Estimated by a model fitted to DFT

When a F dopant on an O site paired with a Te dopant on an O site in monoclinic HfO2 (space group P2_1/c) is calculated with ML-predicted hybrid DFT (HSE06) (remark: shallow levels aren't counted), the (1+/1−) thermodynamic transition level above the valence band edge is 5.06 eV.
When Zr migration by the vacancy mechanism in Si (space group Fd-3m) (diamond-cubic, on Si's site, paired with a vacancy of Si, charge -1) is calculated with ML-estimated hybrid DFT (HSE06), the migration barrier is 2.24 eV.
When a B dopant on a C site paired with a Sc dopant on a C site in 3C-SiC is calculated with ML-estimated hybrid DFT (HSE06), the complex binding energy (positive means attraction) for neutral defects is 1.57 eV.
We ran ML-hybrid DFT (HSE06) on an I dopant on an O site paired with a Ta dopant on an Al site in sapphire (Al2O3) and found that its complex binding energy (positive means attraction) for I_{O}^{••} + Ta_{Al}^{••} -> (I_{O}-Ta_{Al})^{••••} is -1.04 eV.
When a Se dopant on an O site paired with a Zr dopant on a Ga site in monoclinic Ga2O3 is calculated with ML-predicted hybrid DFT (HSE06), the complex binding energy (positive means attraction) for neutral defects is -0.38 eV.
When interstitial W diffusion in tetragonal ZrO2 (q = +4) is calculated with ML-estimated DFT (r2SCAN), the migration barrier is 2.54 eV.
When interstitial C next to interstitial Fe in alpha-quartz SiO2 (space group P3221) is calculated with surrogate hybrid DFT (HSE06), the complex binding energy (positive means attraction) for neutral defects is 2.2 eV.